Learned estimates of DFT results for materials that may not exist

[ML-r²SCAN] NdNi2B2Mo7C3 [No. 6]: shear modulus = 130 GPa